The room-temperature ML-estimated lattice parameter in hexagonal TiVSn₄ (P6₂22) is 7.17 angstroms.
The room-temperature ML-estimated lattice parameter in trigonal Sr₂NiOsO₆ (P-3m1) is 5.409 angstroms.
The room-temperature ML-estimated lattice parameter in cubic HoGe₁₂Pt₄ (Im-3) is 9.03 angstroms.